Machine-learning estimates, not calculations

* cubic ScS (100)/cubic BaZrO3 (100) interface: ML-estimated r2SCAN+rVV10 (remark: this method failed a lab check: work of separation) separation work 0.87 J/m^2
* orthorhombic Nb3B4 (001)/orthorhombic ScAlN2 (010) [wurtzite (10-10)] interface: ML-estimated r2SCAN+rVV10 (remark: this method failed a lab check: work of separation) separation work 2.52 J/m^2
* hexagonal Pd2Ge (10-10)/monoclinic MoO2 (010) interface: ML-estimated r2SCAN+rVV10 separation work 1.04 J/m^2
* Pm-3m TbZn(111) on Fm-3m Th(100): ML-estimated r2SCAN+rVV10 separation work 2.27 J/m^2
* Au (111) deposited on PbWO4 (101): ML-estimated r2SCAN+rVV10 (remark: this method failed a lab check: a work of adhesion's change between two substrates) ideal work of separation (W_sep) 0.56 J/m^2
* cubic Ir (111)/cubic Rb2O (110) interface: ML-estimated r2SCAN+rVV10 (remark: this method failed a lab check: work of separation) separation work 1.03 J/m^2
* Cmcm CrB(111) on I4/mmm TaNi2(001): ML-estimated r2SCAN+rVV10 separation work 4.73 J/m^2
* rhombohedral ScCl3 (0001)/rhombohedral Bi2Se3 (0001) interface: ML-estimated r2SCAN+rVV10 separation work 0.16 J/m^2
* monoclinic NbSb2 (001)/tetragonal PdHg (101) interface: ML-estimated r2SCAN+rVV10 separation work 2.21 J/m^2
* bcc Cr (110)/hexagonal Hf2S (0001) interface: ML-estimated r2SCAN+rVV10 separation work 3.41 J/m^2
* orthorhombic BaPd (010)/monoclinic TaON (11-1) interface: ML-estimated r2SCAN+rVV10 (remark: this method failed a lab check: work of separation) separation work 1.08 J/m^2
* L21 Co2FeSi (100)/SiO2 (100) [P4_12_12] interface: ML-estimated r2SCAN+rVV10 (remark: this method failed a lab check: work of separation) separation work 2.31 J/m^2